{"formula": "Cu2ZnGeSe4(101) [I-42m]/MgF2(100) [P4_2/mnm], coincidence cell 2", "xc": "ML-r2SCAN+rVV10 with HSE06 band edges", "valence offset (film less substrate) [eV]": 6.22}
{"formula": "K5Li15Sn4P12", "sg": "C2/c", "case": "(100) surface, from the bulk band edges", "xc": "ML-r²SCAN", "ionization energy [eV]": 2.87}
{"formula": "Ga1 Ge1 K1 O4", "sg": "Pnma, no. 62", "xc": "ML-r²SCAN", "static dielectric constant": 7.8}
{"formula": "Li1 Mo3 N2 O2", "sg": "P2_1/m, no. 11", "case": "(001) surface plane", "xc": "ML-GGA-PBEsol", "surface energy [J/m2]": 1.66}
{"formula": "Al3 P1 Se3", "sg": "Pmm2, no. 25", "case": "(021) surface plane", "xc": "ML-r2SCAN+rVV10", "surface energy [J/m2]": 0.75}
{"formula": "gallium monoarsenide (GaAs)", "sg": "F-43m, no. 216", "case": "Co atom occupying a Ga lattice site", "xc": "ML-HSE06", "remark": "further charges may be stable", "transition level above valence band (0/-1) [eV]": 0.03}
{"formula": "amorphous Sb27Te57S16", "xc": "ML-r²SCAN", "remark": "a learned potential made the glass", "static dielectric constant": 39.4}
{"formula": "largely disordered CoRu in contact with a-HfO2, with 7 O/nm² at the interface", "xc": "ML-r²SCAN", "remark": "a learned potential made the glass", "unrelaxed work of separation [J/m²]": 2.02}
{"formula": "GaAs/GaP0.625Sb0.375 interface grown on Ge(110)", "xc": "ML-HSE06 with spin–orbit coupling", "remark": "this method failed a lab check", "electron barrier from the first layer into the second [eV]": 0.27}
{"formula": "In0.3125Al0.6875As0.375Sb0.625/CdS0.5Se0.5 interface grown on InAs(001)", "xc": "ML-HSE06 with spin–orbit coupling", "remark": "this method failed a lab check", "hole barrier from the first layer into the second [eV]": 1.22}
{"formula": "Ni9AlSb2", "sg": "P4/mmm", "xc": "ML-r²SCAN", "plasma frequency [eV]": 2.23}
{"formula": "crystalline ZrC on amorphous Al2O3", "xc": "ML-r²SCAN", "remark": "a learned potential made the glass", "unrelaxed work of separation [J/m²]": 1.63}
{"formula": "amorphous Hf53La22Al21Zr4 oxynitride with 34% N", "xc": "ML-r²SCAN", "remark": "a learned potential made the glass", "static dielectric constant": 21.1}
{"formula": "Ag5 Ge2 Sb2", "sg": "P-3m1, no. 164", "xc": "ML-r²SCAN", "formation energy [eV/atom]": 0.14}
{"formula": "β-Al1.5In0.25Ga0.25O3/β-Al0.5In0.25Ga1.25O3 interface grown on β-Al1.25In0.25Ga0.5O3(001)", "xc": "an ML model of a dielectric-dependent hybrid with spin–orbit coupling", "remark": "this method failed a lab check", "electron barrier from the first layer into the second [eV]": -0.69}
{"formula": "Ca0.5Pb0.5Zr0.5Hf0.5O3/SrHfO3 interface grown on NaNbO3(001)", "xc": "an ML model of a dielectric-dependent hybrid with spin–orbit coupling", "remark": "this method failed a lab check", "electron barrier from the first layer into the second [eV]": 0.38}